crystal	functional	n-type SBH [eV]
In(101) on LiYF4(101) (scheelite structure)	ML-r2SCAN+rVV10 with HSE06 band edges	3.64
film of CoAl(110) on LaScO₃(001)	ML-r2SCAN+rVV10 with HSE06 band edges	2.28
film of Os(0001) on SrF₂(111)	ML-r2SCAN+rVV10 with HSE06 band edges	3.80
film of Cd(0001) on Ta₃N₅(011)	ML-r2SCAN+rVV10 with HSE06 band edges	-0.03
Cr(110) on LiF(110) (rock salt structure)	ML-r2SCAN+rVV10 with HSE06 band edges	5.23
Pt(111) on ThO2(111) (fluorite structure)	ML-r2SCAN+rVV10 with HSE06 band edges	3.35
CuAu(101) on GeO2(0001) (quartz structure)	ML-r2SCAN+rVV10 with HSE06 band edges	0.51
Re(0001) on BaSO4(100) (baryte structure)	ML-r2SCAN+rVV10 with HSE06 band edges	3.21
film of In(101) on BiOCl(001)	ML-r2SCAN+rVV10 with HSE06 band edges	-0.19
film of CoAl(110) on MgAl₂O₄(001)	ML-r2SCAN+rVV10 with HSE06 band edges	3.35
film of Pb(001) on HfSiO₄(101)	ML-r2SCAN+rVV10 with HSE06 band edges	3.62
film of Ir(111) on KTaO₃(110)	ML-r2SCAN+rVV10 with HSE06 band edges	0.14
film of Ag(111) on LaPO₄(010)	ML-r2SCAN+rVV10 with HSE06 band edges	3.60
film of Al₃Sc(111) on YPO₄(100)	ML-r2SCAN+rVV10 with HSE06 band edges	3.04
film of Ag(111) on Zr-terminated CaZrO₃(010)	ML-r2SCAN+rVV10 with HSE06 band edges	2.34
film of Ga(010) on Ti-terminated PbTiO₃(100)	ML-r2SCAN+rVV10 with HSE06 band edges	0.82
TiAl(101) on Si3N4(0001) (α-silicon nitride structure)	ML-r2SCAN+rVV10 with HSE06 band edges	3.61
La(111) on ThO2(110) (fluorite structure)	ML-r2SCAN+rVV10 with HSE06 band edges	1.65
Mo(110) on LaScO3(100) (orthorhombic perovskite structure)	ML-r2SCAN+rVV10 with HSE06 band edges	1.66
film of Au(111) on Bi₂O₃(010)	ML-r2SCAN+rVV10 with HSE06 band edges	1.80
film of TiN(001) on CaCO₃(101̄4)	ML-r2SCAN+rVV10 with HSE06 band edges	2.23
film of Pb(111) on SrMoO₄(001)	ML-r2SCAN+rVV10 with HSE06 band edges	0.86
film of Ti(0001) on Sc₂Si₂O₇(110)	ML-r2SCAN+rVV10 with HSE06 band edges	1.41
film of CuAu(101) on baddeleyite-structured HfO₂(111)	ML-r2SCAN+rVV10 with HSE06 band edges	2.04